{"formula": "trigonal BaO₆Os₂", "sg": "No. 162", "xc": "ML-r2SCAN meta-GGA", "shear modulus [GPa]": 36.8}